Estimates, from a fitted model

Columns: ML-estimated mean atomic volume [Å³/atom]; ML-estimated Young modulus [GPa]; ML-estimated Debye temperature θ_D [kelvin]; ML-estimated rigidity modulus [gigapascals]; ML-estimated room-temperature thermal conductivity [W/(m K)]
LiBaCoCl6 24.2 29.2 214 11.3 1.1
Pd0.98Hg0.02 15.01 127 269 45.2 63
TeClBr 31.5 19.5 135 7.7 0.76
In1.17Ga0.83HgSe4 26.9 47.1 185 18.4 1.0
Li2Sm5In7 25.5 78 230 31.4 11
CaFeIrAs2O7 13.02 99 346 38.9 2.4
TlTe6I4OF 33.3 23.6 125 9.3 0.44
NaCeAs2Br2CO7 17.47 46.1 257 18.3 1.6
VMo8 [I4/mmm] 15.29 316 446 121 120
Na2Ga2GeSe6 26.4 31.1 189 11.7 1.0
Te2CrO4F2 14.02 74 302 30.2 1.7
Cs2.91Ti0.09Sb 47.8 13.7 103 5.3 0.42
H3IN2O6 12.12 21.2 220 8.1 1.2
Li4TiO12 9.88 82 515 33.2 2.0
AlB6H21Te6Cl2O13 13.47 23.8 242 9.4 1.3
TlCd3Sb2Br3 [Pbcm] 30.9 29.0 138 11.1 0.61